These calculated values have been blurred a little, so none is exact

At the approximate HSE06 level, the Al_Zn-In_Zn pair in zinc-blende ZnSe shows a charge-neutral pair binding energy of -0.15 eV.

According to approximate HSE06, a single Al atom replacing Si immediately neighbouring one Al atom in place of a host Si atom in 3C-SiC (remark: Al_Si(0) may not be converged) has a neutral binding energy of -0.16 eV.

According to approximate HSE06, B replacing a Si atom next to Zn replacing a Si atom in Si-I has a binding energy (positive if they attract) (Fermi level at mid-gap) of 0.01 eV.

According to approximate HSE06, Hf in place of one Zr atom next to Hf on the Zr site in monoclinic ZrO2 has a complex binding energy with E_F at mid-gap of -0.36 eV.

At the approximate HSE06 level, a complex of C at an O site and a P atom occupying a Si site in α-quartz SiO2 (remark: C_O–P_Si(-1) is lower with its parts further apart) shows an energy gain upon C_O(-2) + P_Si(+1) → C_O–P_Si(-1) of 3 eV.

According to approximate HSE06, Hf on In's site next to W on In's site in cubic In2O3 (remark: Hf_In–W_In(+4) may not be converged) has a pair binding energy (Hf_In(+1) + W_In(+3) → Hf_In–W_In(+4)) of -0.56 eV.

At the approximate HSE06 level, the Al_Hf-Zr_Hf pair in ferroelectric orthorhombic HfO2 shows a binding energy for Al_Hf(0) + Zr_Hf(0) → Al_Hf–Zr_Hf(0) of 0.35 eV.

According to approximate HSE06, the nearest-neighbour pair of one N atom in place of a host O atom and the C_O substitutional defect in alpha-Al2O3 (R-3c) has a binding energy of the -2 complex of -0.4 eV.

According to approximate HSE06, the 1NN complex of Ge occupying one Al site with Be at a site normally held by Al in wurtzite AlN has a binding energy (attraction positive) for Be_Al(-1) + Ge_Al(-1) → Be_Al–Ge_Al(-2) of -0.34 eV.

According to approximate HSE06, an empty N lattice site next to As at a site normally held by N in wurtzite GaN (P63mc) has a complex binding energy for total charge +3 of 0.4 eV.

At the approximate HSE06 level, the Ge_Ga substitutional defect next to substitutional S on the O site in monoclinic Ga2O3 (remark: Ge_Ga–S_O(+5) may not be converged; the host may rearrange around Ge_Ga–S_O(+5); S_O(+4) may not be converged; the host may rearrange around S_O(+4)) shows a Fermi-level-dependent binding energy at the host's own trapped hole's level of -1.29 eV.

At the approximate HSE06 level, interstitial H paired with Mg at a site normally held by Ga at nearest-neighbour distance in zinc-blende GaP (F-43m) shows a charge-neutral pair binding energy of 2.67 eV.

According to approximate HSE06, the Si_Y substitutional defect and a single H interstitial on neighbouring sites in cubic Y2O3 (remark: Si_Y–H_i(-2) has rearranged away from the named sites) has an energy gain upon Si_Y(-1) + H_i(-1) → Si_Y–H_i(-2) of 0.07 eV.

According to approximate HSE06, C on As's site next to a vacancy of B in cubic BAs (F-43m) has a defect-pair binding energy for C_As(-1) + v_B(-1) → C_As–v_B(-2) of 0.25 eV.

At the approximate HSE06 level, a complex of a La atom occupying a Hf site and a vacancy on the O site in HfZrO4 (Pc) (an ordered alloy) shows a binding energy of the pair in charge state 0 of 1.05 eV.

At the approximate HSE06 level, the C_P-Cd_In pair in ZB InP (remark: C_P–Cd_In can rearrange into a lower defect) shows a binding energy (positive if they attract) (C_P(-1) + Cd_In(-1) → C_P–Cd_In(-2)) of 0.25 eV.

At the approximate HSE06 level, Si replacing a B atom paired with Si on the B site in cubic BN shows a pair binding energy for a Fermi level at the valence band's top of -1.06 eV.

According to approximate HSE06, N substituting for O next to a vacancy on the In sublattice in InGaZnO4 (P2/m) (an ordered alloy) (remark: the host may rearrange around v_In(0)) has a binding energy (positive if they attract) (N_O(+1) + v_In(0) → N_O–v_In(+1)) of 4.96 eV.

According to approximate HSE06, the nearest-neighbour configuration of substitutional N on the S site and P on the S sublattice in 2H-MoS2 has a binding energy (positive if they attract) (N_S(0) + P_S(-1) + h⁺ → N_S–P_S(0)) of 0.39 eV.

According to approximate HSE06, the 1NN complex of one H atom in an interstitial position with P occupying one C site in diamond has a binding energy (positive if they attract) (between neutral defects) of 2.71 eV.

At the approximate HSE06 level, the Ag_Zn-V_O complex in wurtzite ZnO (P63mc) shows a fixed-charge binding energy (q = -1) of 1.69 eV.

According to approximate HSE06, the Ga_As-O_As pair in cubic GaAs has a defect-pair binding energy for Ga_As(-1) + O_As(+1) → Ga_As–O_As(0) of 0.55 eV.

At the approximate HSE06 level, the first-neighbour pair formed by substitutional Si on the Hf site and the Si-on-Hf substitution in zircon-type HfSiO4 shows a reaction energy gain for Si_Hf(0) + Si_Hf(+1) → Si_Hf–Si_Hf(+1) of 1.13 eV.